Estimated by a model fitted to DFT

CoSn(0001)/YCu5(0001) interface | ML-predicted r²SCAN+rVV10 | work of separation 3.42 J/m²
AlB2(0001)/LiO(11-20) interface | ML-predicted r²SCAN+rVV10 (remark: this method failed a lab check: work of separation) | work of separation 5.29 J/m²
PbF2(110)/orthorhombic SrZrO3(001) interface | ML-predicted r²SCAN+rVV10 | work of separation 1.38 J/m²
orthorhombic CsPbBr3(010)/Au2O3(110) interface | ML-predicted r²SCAN+rVV10 | work of separation 1.25 J/m²
NaN3(01-12)/FeS2(100) interface | ML-predicted r²SCAN+rVV10 | work of separation 0.49 J/m²
Fe(110) coating on LaInO3(100) | ML-predicted r²SCAN+rVV10 (remark: this method failed a lab check: a work of adhesion's change between two substrates) | work of separation 2.08 J/m²
AlB2-type YSi2(11-20)/Ti2GaN(0001) interface | ML-predicted r²SCAN+rVV10 | work of separation 3.28 J/m²
Pm-3m Ti3AlC(100) on P63/mmc Zr(0001) | ML-predicted r²SCAN+rVV10 | work of separation 3.86 J/m²
Ni3C(01-12)/TaO2(100) interface | ML-predicted r²SCAN+rVV10 | work of separation 1.91 J/m²
LaSF(101)/SrTiO3(100) interface | ML-predicted r²SCAN+rVV10 | work of separation 0.98 J/m²
Fe(110) coating on CaZrO3(001) | ML-predicted r²SCAN+rVV10 (remark: this method failed a lab check: a work of adhesion's change between two substrates) | work of separation 1.66 J/m²
P6/mmm LaCu2(10-11) on P21/m Pt6Si5(001) | ML-predicted r²SCAN+rVV10 | work of separation 2.86 J/m²
I4/m Nb4N5(001) on Fm-3m CaO(100) | ML-predicted r²SCAN+rVV10 (remark: this method failed a lab check: work of separation) | work of separation 1.3 J/m²
LaOBr(001)/PbS(100) interface | ML-predicted r²SCAN+rVV10 | work of separation 0.39 J/m²
CuPd(110) coating on TiC(110) | ML-predicted r²SCAN+rVV10 (remark: this method has passed no lab check, and failed one on pairs that react) | work of separation 3.8 J/m²
P63/mmc Cr2AlC(0001) on P63mc CdSe(0001)A | ML-predicted r²SCAN+rVV10 (remark: this method failed a lab check: work of separation) | work of separation 2.37 J/m²